A fitted model's guesses for real and hypothetical materials (not first-principles results):

With an ML model of a dielectric-dependent hybrid + SOC, we obtain for the KNbO3/Pb0.5Ba0.5HfO3 interface, strained to SrTiO3 (001) (remark: this method failed a lab check) a ΔEc (second layer relative to the first layer) of 1.5 eV.

With an ML model of a dielectric-dependent hybrid + SOC, we obtain for La0.5Bi0.5InO3/BiScO3 on PrScO3(001) (remark: this method failed a lab check) a ΔEc (second layer relative to the first layer) of -0.4 eV.

Calculations on the La0.5Bi0.5Al0.75Sc0.25O3/YScO3 interface, strained to LaAl0.75Ga0.25O3 (001) with an ML model of a dielectric-dependent hybrid + SOC (remark: this method failed a lab check) yield a ΔEc (second layer relative to the first layer) of 2.4 eV.

Calculations on the KNbO3/K0.5Na0.5Ta0.5Nb0.5O3 interface, strained to SrZr0.75Ge0.25O3 (001) with an ML model of a dielectric-dependent hybrid + SOC (remark: this method failed a lab check) yield a ΔEc (second layer relative to the first layer) of 0.4 eV.